Machine-learning estimates, not calculations

{"formula": "4H-SiC", "case": "complex of boron in place of one silicon atom and substitutional gallium on the carbon sublattice", "xc": "ML-estimated HSE06", "equilibrium binding energy at mid-gap [eV]": 0.85}